Compound; Symmetry; Case; Method; Remark; Result
Ga4P3As; P-43m, cubic; Ga_i diffusion, ion charge: 3, path: the easiest; ML-r2SCAN+rVV10 on a learned potential's paths; -; migration barrier 0.84 eV
copper gold titanium telluride (Cu3AuTiTe4); P-43m, cubic; -; ML-r²SCAN; -; predicted band gap 1.08 eV
strontium tantalum silicide (SrTa11Si24); C2, monoclinic; -; ML-r²SCAN; -; bulk modulus 175 GPa
InxGa1−xAs (x = 0.3125)/AlxGa1−xAs (x = 0.625), strained to GaAs (001); -; -; ML-HSE06 + spin-orbit coupling; this method failed a lab check; hole barrier from the first layer into the second 0.48 eV
Sr3Ce3NpN8; P1; Ce and Sr on each other's sites, charge: 0; ML-r²SCAN; -; energy to exchange two nearby atoms 0.15 eV
R-3c nickel carbide (10-14)/F-43m aluminum antimonide (111)B interface, lattice match 2; -; -; ML-r2SCAN+rVV10 with HSE06 band edges; this method failed a lab check; electron barrier 1.03 eV
a-Al0.8Zr0.2O1.6 on top of 1L tungsten diselenide; -; -; ML-r2SCAN with hybrid band edges; "a learned potential made the glass; this method failed a lab check"; electron barrier 1.47 eV
P-3m1 MgCl2(0001) on Cmcm BaCu4S3(011); -; -; ML-r2SCAN+rVV10 with HSE06 band edges; -; valence offset (film less substrate) -4.45 eV